Approximate values from a learned model for known or invented materials

## PbGeO3–NaTa0.5Sb0.5O3 heterointerface grown on AgTa0.75Nb0.25O3(001)
an ML model of a dielectric-dependent hybrid+SOC results
remark: this method failed a lab check
CBO (NaTa0.5Sb0.5O3 relative to PbGeO3): 2.85 eV

## CrPt23O48 in P-6m2
ML-r2SCAN+U results
predicted band-gap energy: 0.31 eV

## eta-Ti3NiAl2N, neutral V_N defect, N-rich
ML-r2SCAN results
E_form: 4.75 eV

## copper germanium selenide (Cu2GeSe3) in Imm2, one copper and one germanium atom with their lattice sites swapped, charge: 0
ML-r2SCAN+rVV10 results
E_f (close antisite pair): 1.18 eV

## amorphous Al0.81Ta0.19O0.99N0.47
an ML model of a learned potential results
mass density (ρ): 4.43 g/cm3

## amorphous La0.71B0.29O1.5
ML-r2SCAN with HSE06's shift results
remark: a learned potential made the glass; this method failed a lab check
predicted Tauc gap energy E_T: 5.41 eV

## CoTc deposited on a-HfSiO4
ML-r2SCAN results
remark: a learned potential made the glass; this method failed a lab check
effective work function: 4.46 eV

## amorphous Hf66Ge27Si7 oxide
ML-r2SCAN+rVV10 results
remark: a learned potential made the glass
mass density (ρ): 7.47 g/cm3

## YNiIr2B in P4/mmm
ML-r2SCAN results
Drude plasma energy ħΩ_p: 2.02 eV

## CdSbP in C2, O_P defect
ML-DD-RSH-CAM results
remark: further charges may be stable
charge-state transition level (+1/0) referenced to the VBM: 0.65 eV

## Tl(0001) on ZrSiO4(100) (zircon structure)
ML-r2SCAN+rVV10 with HSE06 band edges results
electron Schottky barrier: 1.52 eV

## Y(0001)/V-terminated VB2(0001) interface
ML-r2SCAN+rVV10 results
remark: this method failed a lab check
W_sep: 3.43 J m⁻²

## Sr9SiGe2I6 in P2_1/c
ML-r2SCAN+rVV10 results
conduction-band effective mass: 0.46 m_e

## Hg2MgS3 in Cmc2_1, S_Hg defect, in the growth that favours it most
ML-r2SCAN with HSE06 band edges results
remark: further charges may be stable
defect formation energy at mid-gap: 1.72 eV

## EuLuCdBiHI3 in Pnma
ML-r2SCAN+rVV10 results
conduction-band effective mass: 0.53 m_e

## Sc2MoTc2 in P4mm
ML-r2SCAN results
ρ(300 K): 29.1 micro-ohm cm

## Rb2ZnSnTe4 in I-42m
ML-HSEsol results
ε_s: 9.1

## K4PaTa3O12 in Im-3m, Ta migration by the vacancy mechanism, charge: 1, path: the easiest
ML-r2SCAN on a learned potential's paths results
diffusion energy barrier: 3.30 eV

## RbKBeBr4 in P21/m
ML-r2SCAN and r2SCAN+rVV10 results
ε_s: 6.25

## amorphous Ga2O3-doped TiO2 (18.3 mol% Ga2O3)
ML-r2SCAN with HSE06's shift results
remark: a learned potential made the glass; this method failed a lab check
predicted Tauc gap energy E_T: 4.12 eV

## Ge6H8CuN10O2 in P2_1/c
ML-HSE06 results
predicted band-gap energy: 3.65 eV

## Fr7NaSn8As8 in R-3, Te_As defect, in the growth that favours it most
ML-r2SCAN+rVV10 with HSE06 band edges results
remark: further charges may be stable
defect formation energy at mid-gap: 1.11 eV

## LaNi3Au2 in P6/mmm
ML-r2SCAN results
Drude plasma energy ħΩ_p: 3.66 eV

## P21/c Pb2O3(100) on Pnma Sb2S3(101), fit 3
ML-r2SCAN+rVV10 results
remark: this method failed a lab check
W_sep: 0.53 J m⁻²